Estimated by a model fitted to DFT

With ML-hybrid DFT (HSE06), we obtain for the complex formed by a substitutional barium impurity at the silicon site and a substitutional sulfur impurity at the carbon site in 4H-silicon carbide in P6_3mc, no. 186 an association energy for Ba_Si⁻² + S_C⁺² → (Ba_Si–S_C)⁰ (energy released on pairing) of 2.57 eV.
Calculations on the complex formed by a substitutional gallium impurity at the zirconium site and a substitutional rhenium impurity at the zirconium site in monoclinic zirconium oxide with ML-hybrid DFT (HSE06) (remark: shallow levels aren't counted) yield a double acceptor level (-2/-1) above Ev of 4.88 eV.
With ML-hybrid DFT (HSE06), we obtain for the complex formed by a substitutional selenium impurity at the oxygen site and potassium in an interstitial position in alpha-quartz silicon dioxide in P3_221, no. 154 an association energy for Se_O⁺¹ + K_i⁺¹ → (Se_O–K_i)⁺² (energy released on pairing) of -0.81 eV.
With surrogate hybrid DFT (HSE06), we obtain for the complex formed by a substitutional germanium impurity at the zirconium site and a substitutional scandium impurity at the hafnium site in HZO (HfZrO4) in Pc, no. 7 (ordered alloy) an association energy for neutral defects (energy released on pairing) of 0.34 eV.
With surrogate hybrid DFT (HSE06), we obtain for the complex formed by a substitutional barium impurity at the cerium site and beryllium in an interstitial position in ceria (cerium(IV) oxide) an association energy for Ba_Ce⁰ + Be_i⁺² → (Ba_Ce–Be_i)⁺² (energy released on pairing) of 0.42 eV.
Calculations on the complex formed by a substitutional calcium impurity at the beryllium site and a substitutional silicon impurity at the beryllium site in wurtzite beryllia with surrogate hybrid DFT (HSE06) yield an association energy for neutral defects (energy released on pairing) of 0.52 eV.
With ML-predicted hybrid DFT (HSE06), we obtain for the complex formed by a substitutional chlorine impurity at the fluorine site and copper in an interstitial position in calcium fluoride (CaF2) in Fm-3m, no. 225 an association energy for Cl_F⁰ + Cu_i⁺¹ → (Cl_F–Cu_i)⁺¹ (energy released on pairing) of 0.6 eV.
With surrogate hybrid DFT (HSE06), we obtain for the complex formed by a substitutional zinc impurity at the germanium site and fluorine in an interstitial position in rutile germanium oxide in P4_2/mnm, no. 136 an association energy for Zn_Ge⁰ + F_i⁰ → (Zn_Ge–F_i)⁰ (energy released on pairing) of 1.04 eV.
With ML-hybrid DFT (HSE06), we obtain for interstitial N next to interstitial vanadium (V, which isn't a vacancy) in wurtzite GaN in P63mc an association energy for N_i⁰ + vanadium_i⁺¹ → (N_i–vanadium_i)⁺¹ (energy released on pairing) of 2.24 eV.
Calculations on the complex formed by a substitutional tellurium impurity at the oxygen site and hydrogen in an interstitial position in monoclinic hafnium dioxide with surrogate hybrid DFT (HSE06) yield an association energy for Te_O⁰ + H_i⁻¹ → (Te_O–H_i)⁻¹ (energy released on pairing) of 0.54 eV.
With ML-hybrid DFT (HSE06), we obtain for O on Ga's site next to Zn on Ga's site in beta-Ga2O3 in C2/m an association energy for neutral defects (energy released on pairing) of 2.31 eV.
With estimated hybrid DFT (HSE06), we obtain for the complex formed by a substitutional lithium impurity at the molybdenum site and a substitutional silicon impurity at the molybdenum site in 2H-molybdenum(IV) sulfide in P6_3/mmc, no. 194 (remark: shallow levels aren't counted) a triple acceptor level (-3/-2) below Ec of 0.29 eV.